{"compound": "LiAuF4", "space_group": "C2/c", "system": "S on F's site, in the growth that favours it most", "method": "ML-r2SCAN with HSE06 band edges", "remark": "further charges may be stable", "formation energy with Fermi level at valence band top (charge +1) [eV]": 3.5}
{"compound": "NpHS", "space_group": "P-6m2", "system": "F on S's site, in the growth that favours it most", "method": "ML-r2SCAN+rVV10 with HSE06 band edges", "remark": "further charges may be stable", "formation energy with Fermi level at valence band top (charge +1) [eV]": 0.3}
{"compound": "ordered Hg0.25Zn0.75Se", "space_group": "P-4m2", "system": "Mn_Zn, at the allowed chemical potentials that minimize its formation energy", "method": "ML-r2SCAN+rVV10 with HSE06 band edges", "remark": "further charges may be stable", "formation energy with Fermi level at valence band top (charge +1) [eV]": 0.0}
{"compound": "NaAgZrS3", "space_group": "Cmcm", "system": "V_Ag, at the allowed chemical potentials that minimize its formation energy", "method": "ML-r2SCAN with HSE06 band edges", "remark": "further charges may be stable", "formation energy with Fermi level at valence band top (charge +1) [eV]": 0.8}